Machine-learning estimates, not calculations

Q: What does surrogate HSE06 hybrid DFT give for a pair made of the Li interstitial and P incorporated on the O sublattice in m-hafnium oxide (remark: shallow levels aren't counted)?
A: The (+6/+8) defect level above the top of the valence band is 1 eV.